Estimates, from a fitted model

For each compound: ML-estimated refractive index; ML-estimated volume per atom [Å³]; ML-estimated high-frequency dielectric constant; ML-estimated enthalpy of formation [eV atom⁻¹]
CsLi₂AsO₄ (I4̄2d) is 1.63 14.6 2.7 -2.12
Na₂PtF₆ (sodium hexafluoroplatinate) is 1.50 13.0 2.2 -2.27
Bi₃O₁₂Pr₅ is 2.25 16.5 4.9 -2.77
Mg₀.₀₅₆Hf₀.₀₅₆Al₀.₈₈₈N₀.₉₉Li₀.₀₁ is 2.15 10.8 4.3 -1.62
Ru₀.₆Ir₀.₄S₁.₉₅ is 4.03 15.1 14 -0.62
Be₀.₉₈Zn₀.₀₂FeSiO₅H is 1.85 9.4 3.4 -2.34
Sc₂Pt₃S₁₁Sb₂ is 3.41 21 10 -0.85
KFe(WO₄)₂ is 1.88 16.2 3.6 -2.12
NdGd₄BrO₇ is 2.03 16.3 4.2 -3.66
Cs₇Zn₆F₁₉ is 1.50 17.8 2.2 -2.87
BaNa₄N₂ is 2.56 21 5.6 -0.17
FeTi₂O₂(AsO₄)₂ (P2₁/c) is 2.02 12.3 3.9 -2.20
MgSbSiO₄(OH) (P2₁/c) is 1.80 11.8 3.2 -2.32
KSr₃ZnCl₃F₆ is 1.56 18.3 2.4 -3.34
Sr2GeO4 is 1.78 15.0 3.2 -2.86
PtIn₆S₁₀ (P3₂21) is 2.73 23 7.0 -0.68